## amorphous Ge36Si11As33Te20
ML-HSE06 results
remark: a learned potential made the glass
estimated band gap (tail states excluded): 1.4 eV

## amorphous SiSrYON (24.8 at.% Si, 7 at.% Sr, 5.2 at.% Y, 59.8 at.% O and 3.1 at.% N)
ML-HSE06 results
remark: a learned potential made the glass
estimated E_gap (incl. tail states): 5.1 eV